# Values estimated by a neural network for known or invented materials (not simulated directly)

[ML-r²SCAN with HSE06 band edges] Ni5Ga3/GaAs(110) Schottky junction (remark: this method failed a lab check): n-type SBH = 0.6 eV